Neural-network predictions (not first-principles results)

With ML-r2SCAN+rVV10, we obtain for a-W0.75Al0.16Sn0.09O2.67 (remark: a learned potential made the glass) a density of 5.22 g cm⁻³. With ML-r2SCAN+rVV10, we obtain for a-Ga0.62Mg0.19W0.19O1.69 (remark: a learned potential made the glass) a density of 5.24 g cm⁻³. Calculations on amorphous Sb22Te66S12 with ML-r2SCAN+rVV10 (remark: a learned potential made the glass) yield a density of 5.56 g cm⁻³. Calculations on a-S0.81Se0.1Al0.09 with ML-r2SCAN+rVV10 (remark: a learned potential made the glass) yield a density of 2.27 g cm⁻³. Calculations on a-Y0.74B0.22Hf0.04O1.52 with ML-r2SCAN+rVV10 (remark: a learned potential made the glass) yield a density of 4.95 g cm⁻³. With ML-r2SCAN+rVV10, we obtain for amorphous Si49Nb15Te27S9 (remark: a learned potential made the glass) a density of 4.05 g cm⁻³. Calculations on amorphous silicon zirconium boron oxynitride (Si0.77Zr0.18B0.05O0.809N0.777) with ML-r2SCAN+rVV10 (remark: a learned potential made the glass) yield a density of 3.23 g cm⁻³. Calculations on Co0.48B0.39W0.13 amorphous alloy with ML-DFT-r2SCAN (remark: a learned potential made the glass) yield a density of 10.12 g cm⁻³. With ML-r2SCAN+rVV10, we obtain for a-Ta0.64Al0.26Te0.1O2.19 (remark: a learned potential made the glass) a density of 6.49 g cm⁻³. With ML-r2SCAN+rVV10, we obtain for a-Te0.39Ca0.36Se0.25 (remark: a learned potential made the glass) a density of 4.47 g cm⁻³. With ML-DFT-r2SCAN, we obtain for amorphous Sc78Fe22 (remark: a learned potential made the glass) a density of 3.66 g cm⁻³. With ML-r2SCAN+rVV10, we obtain for amorphous silicon aluminum oxynitride (Si0.64Al0.36O1.635N0.123) (remark: a learned potential made the glass) a density of 2.51 g cm⁻³. Calculations on a-Si0.71S0.15As0.08Ge0.06 with ML-r2SCAN+rVV10 (remark: a learned potential made the glass) yield a density of 3.11 g cm⁻³. Calculations on a-La0.46Ga0.44Zn0.1O1.45 with ML-r2SCAN+rVV10 (remark: a learned potential made the glass) yield a density of 5.75 g cm⁻³. Calculations on amorphous bismuth lanthanum oxynitride (Bi0.54La0.46O1.036N0.309) with ML-r2SCAN+rVV10 (remark: a learned potential made the glass) yield a density of 7.16 g cm⁻³. With ML-r2SCAN+rVV10, we obtain for amorphous B57Fe27Zn16 oxide (remark: a learned potential made the glass) a density of 3.35 g cm⁻³.